These calculated values have been blurred a little, so none is exact

[approximate HSE06 hybrid DFT] beta-Ga₂O₃ in C2/m, No. 12, C–Sn defect pair (C_O–Sn_Ga) (remark: C_O–Sn_Ga(+5) may not be converged): transition level above valence band (+5/+1) = 1.82 eV
[approximate HSE06 hybrid DFT] hexagonal La₂O₃ in P-3m1, No. 164, N–Si defect pair (N_O–Si_La): transition level above valence band (0/-2) = 5.04 eV
[approximate HSE06 hybrid DFT] monoclinic HfO₂ in P2₁/c, No. 14, S–N defect pair (S_O–Nᵢ) (remark: S_O–N_i(+8) may not be converged; S_O–N_i(+6) may not be converged; S_O–N_i can rearrange into a lower defect; a level of S_O–N_i may be missing): transition level above valence band (+8/+6) = 0.15 eV
[approximate HSE06 hybrid DFT] diamond cubic Si, Au–N defect pair (Au_Si–N_Si) (remark: at or just beyond a band edge in HSE06): transition level above valence band (-1/-2) = 1.18 eV
[approximate HSE06 hybrid DFT] indium gallium zinc oxide InGaZnO₄ in P2/m, No. 10, Sn–vacancy defect pair (Sn_Ga–V_In), ordered alloy phase (remark: Sn_Ga–v_In(+2) can rearrange into a lower defect; the host may rearrange around Sn_Ga–v_In(+2); a lower state of Sn_Ga–v_In(+2) may be missing; the host may rearrange around Sn_Ga–v_In(+1); Sn_Ga–v_In can rearrange into a lower defect): transition level above valence band (+2/+1) = 0.4 eV
[approximate HSE06 hybrid DFT] Si2N2O in Cmc21, vacancy of O next to interstitial H: transition level above valence band (-1/-2) = 6.45 eV
[approximate HSE06 hybrid DFT] sapphire (Al₂O₃), Ca–Ge defect pair (Ca_Al–Ge_Al): transition level above valence band (+1/0) = 0.48 eV
[approximate HSE06 hybrid DFT] beta-Si3N4 in P63/m, Si on N's site next to Ti on Si's site: transition level above valence band (+3/+2) = 1.03 eV
[approximate HSE06 hybrid DFT] hafnon (HfSiO₄), H–H defect pair (Hᵢ–Hᵢ): transition level above valence band (0/-2) = 5.02 eV
[approximate HSE06 hybrid DFT] baddeleyite (ZrO₂), La–Ti defect pair (La_Zr–Ti_Zr): transition level above valence band (-1/-2) = 4.29 eV
[approximate HSE06 hybrid DFT] cubic BAs in F-43m, Be on B's site next to a vacancy of B: transition level above valence band (-2/-3) = 1.94 eV
[approximate HSE06 hybrid DFT] ZB GaAs, In–O defect pair (In_Ga–O_As): transition level above valence band (+1/-1) = 0.37 eV
[approximate HSE06 hybrid DFT] h-BN in P6₃/mmc, No. 194, C–C defect pair (C_N–C_N): transition level above valence band (+1/0) = 0.25 eV
[approximate HSE06 hybrid DFT] wurtzite GaN, Li–Mg defect pair (Li_Ga–Mg_Ga): transition level above valence band (-2/-3) = 1.57 eV
[approximate HSE06 hybrid DFT] cubic Y₂O₃, Hf–H defect pair (Hf_Y–Hᵢ) (remark: at or just beyond a band edge in HSE06): transition level above valence band (-1/-2) = 5.61 eV
[approximate HSE06 hybrid DFT] ordered Hf₀.₅Zr₀.₅O₂ in Pc, No. 7, Mg–W defect pair (Mg_Hf–W_Hf), ordered alloy phase: transition level above valence band (0/-1) = 3.63 eV
[approximate HSE06 hybrid DFT] zircon (ZrSiO₄), F–N defect pair (F_O–N_O): transition level above valence band (+1/0) = 2.09 eV
[approximate HSE06 hybrid DFT] α-quartz SiO2 in P3221, C on O's site next to Mg on Si's site: transition level above valence band (-1/-2) = 5.83 eV
[approximate HSE06 hybrid DFT] diamond-cubic Ge, Bi–P defect pair (Bi_Ge–P_Ge): transition level above valence band (+2/0) = 0.61 eV
[approximate HSE06 hybrid DFT] wurtzite AlN in P63mc, Ca on Al's site next to S on N's site (remark: at or just beyond a band edge in HSE06): transition level above valence band (0/-1) = 5.16 eV
[approximate HSE06 hybrid DFT] rhombohedral perovskite AlLaO₃, Hf–Sr defect pair (Hf_Al–Sr_La): transition level above valence band (+1/0) = -0.02 eV
[approximate HSE06 hybrid DFT] rock-salt MgO, N–N defect pair (N_O–N_O): transition level above valence band (-1/-2) = 3.76 eV
[approximate HSE06 hybrid DFT] cubic CaF₂, F–F defect pair (Fᵢ–Fᵢ): transition level above valence band (-1/-2) = 2.19 eV
[approximate HSE06 hybrid DFT] rutile GeO2 in P42/mnm, As on Ge's site next to a vacancy of Ge (remark: As_Ge–v_Ge can rearrange into a lower defect): transition level above valence band (-2/-3) = 1.53 eV
[approximate HSE06 hybrid DFT] 4H-SiC, C–Mg defect pair (C_Si–Mg_Si): transition level above valence band (+1/0) = 0.15 eV
[approximate HSE06 hybrid DFT] cubic Sc₂O₃ in Ia-3, No. 206, H in an interstitial position (Hᵢ): transition level above valence band (+1/-1) = 3.51 eV
[approximate HSE06 hybrid DFT] zinc-blende Si₀.₅Ge₀.₅, B–vacancy defect pair (B_Ge–V_Ge), ordered alloy phase (remark: B_Ge–v_Ge(-2) can rearrange into a lower defect; B_Ge–v_Ge(-3) can rearrange into a lower defect; at or just beyond a band edge in HSE06): transition level above valence band (-2/-3) = 0.57 eV